# Predictions of a model fitted to DFT for real and hypothetical materials (not simulated directly)

YbRuB4 (space group Pbam, No. 55) by ML-DFT (r2SCAN) -> predicted band gap E_g 0.00 eV
Ga2ZrO5 (space group Pmmn, No. 59) by ML-r2SCAN, quasi-harmonic to first order -> direction-averaged linear expansion coefficient α_L(300 K) computed with the r2SCAN functional 8.3 ppm/°C
ScPd (space group P-6m2, No. 187) by ML-r2SCAN+rVV10 -> shear modulus μ 33.4 GPa
BaIr2Sn2 (space group I4/mmm, No. 139) by ML-DFT (r2SCAN) -> average linear thermal expansivity at T = 300 K 10.6 ppm/°C
CaCoZnGe2 (space group Cm, No. 8) by ML-DFT (r2SCAN) -> bare plasma frequency ω_pl 2.88 eV
PbTiO3/LaAl0.5In0.5O3 heterostructure, coherently strained to (001)-oriented SrTiO3 by an ML model of a dielectric-dependent hybrid + spin-orbit coupling (remark: this method failed a lab check) -> barrier height for holes going from PbTiO3 to LaAl0.5In0.5O3 1.34 eV
Sr3MgZn (space group Cmcm, No. 63) by ML-DFT (r2SCAN) -> ΔE_f -0.07 eV atom⁻¹
WPt2Se3 (space group P2_1/m, No. 11) by ML-r2SCAN+rVV10 -> predicted band gap E_g 0.00 eV
C8H14NS7V (space group P-1, No. 2) by ML-hybrid DFT (HSE06) -> predicted band gap E_g 1.75 eV
monolayer BiOBr on Ir(100) by ML-r2SCAN+rVV10 -> work of separation without relaxation 0.71 J/m2
MoSi2 (001)/Bi2O2Te (103) stack by ML-r2SCAN+rVV10 (remark: this method failed a lab check) -> ideal work of separation 1.71 J/m2
NaSbO3/LaAl0.5Sc0.5O3 heterostructure, coherently strained to (001)-oriented KTa0.5Nb0.5O3 by an ML model of a dielectric-dependent hybrid + spin-orbit coupling (remark: this method failed a lab check) -> barrier height for holes going from NaSbO3 to LaAl0.5Sc0.5O3 -0.56 eV
GaTiVO6 (space group P42nm) by ML-DFT (r2SCAN) -> predicted band gap E_g 1.22 eV
ZnGeO3 (0001)/hexagonal CdSe (11-20) heterostructure by ML-r2SCAN+rVV10 with HSE06 band edges -> barrier height for holes going from ZnGeO3 to CdSe -1.54 eV
HfZrNb2Si2 (space group I4mm), (112) surface by ML-DFT (r2SCAN) -> vacuum work function 4.20 eV
ScTeBr (2L) by ML-r2SCAN+rVV10 (remark: this method failed a lab check) -> W_sep 0.221 J/m2